Sr3Ru (Pnma) | ML-DFT-r2SCAN | bulk modulus: 21.3 GPa
Ba3Al2O6 (I4/mmm, No. 139), (101)-oriented surface, from the bulk band edges | ML-DFT-r2SCAN | ionization energy: 3.87 eV
Ru2Nb3 (R-3), (01-15) surface | ML-DFT-r2SCAN | surface energy: 2.51 J/m²
rhombohedral Sb2TeSe2 (0001) with a tetragonal InGaSb2 (112) [zincblende (110)] overlayer | ML-r²SCAN+rVV10 (remark: this method failed a lab check) | work of separation: 0.27 J/m²
Fm-3m LaS(100) on Fm-3m SrO(100) | ML-r²SCAN+rVV10 with HSE06 band edges (remark: this method failed a lab check) | electron barrier: 0.61 eV
TlPt2Se3 (P-3m1, No. 164), substitutional F impurity at the Se site (F_{Se}), in the growth that favours it most | ML-r²SCAN with HSE06 band edges (remark: further charges may be stable) | formation energy with Fermi level in mid gap: 1.55 eV
Se16H13NO4S (P-1, No. 2) | ML-r²SCAN+rVV10 | predicted band gap: 1.63 eV
Cs2KH6F9 (C2/c, No. 15) | ML-DFT-r2SCAN | predicted band gap: 7.65 eV
CuAs2F8 (C2/m) | ML-r²SCAN+rVV10 | electron effective mass: 18.3 electron masses
NaCl-type TbN (100)/cubic BaSnO3 (100) heterointerface | ML-r²SCAN+rVV10 with HSE06 band edges (remark: 4f levels left out) | valence offset (film less substrate): 2.25 eV
NaLaNiWO6 (P2_1/m, No. 11) | ML-r²SCAN+U+rVV10 | predicted band gap: 3.52 eV
BaSrZn2O2Se2 (P3m1, No. 156), substitutional Ni impurity at the Zn site (Ni_{Zn}), in the growth that favours it most | ML-r²SCAN with HSE06 band edges (remark: further charges may be stable) | formation energy with Fermi level in mid gap: 0.85 eV
PrIrIn5 (Fm-3m, No. 225) | ML-r²SCAN, quasi-harmonic to first order | mean linear thermal expansion at 300 K by r2SCAN: 13.6 10⁻⁶/K
Ba2NiOsO6 (Fm-3m), (110) surface | ML-DFT-r2SCAN | work function: 4.38 eV
YIn6Se2S9 (C2/m) | ML-DFT-r2SCAN | electronic permittivity by r2SCAN: 7.40
Sr2GeI2 (C2/m), (20-1) surface | ML-r²SCAN+rVV10 | ionization energy: 3.71 eV
Sr2Ca3Si2N6 (C2/c, No. 15), (110)-oriented surface | ML-DFT-r2SCAN | surface energy: 1.14 J/m²
Y2CuSi4O12 (P-1, No. 2) | ML-DFT-HSE06 | predicted band gap: 4.52 eV
amorphous Si0.16Se0.62S0.22 | ML-DFT-HSE06 (remark: a learned potential made the glass) | predicted gap without tail states: 2.63 eV
monolayer BiOI on NiAl(110) | ML-r²SCAN+rVV10 with HSE06 band edges (remark: this method failed a lab check) | electron barrier: -0.17 eV
BaAgVTe3 (P2_1/m, No. 11) | ML-r²SCAN+rVV10 | shear modulus: 18.5 GPa
Na2Hf3Te6 (C2/m), (10-1) surface | ML-r²SCAN+rVV10 | surface energy: 0.40 J/m²
hexagonal YSi2 (10-11)/t-HfO2 (001) Schottky contact | ML-r²SCAN+rVV10 with HSE06 band edges (remark: this method failed a lab check) | electron barrier: 1.46 eV
SrRu2Ge2 (I4/mmm) | ML-DFT-r2SCAN | mean linear thermal expansion at 300 K: 9.2 ppm/K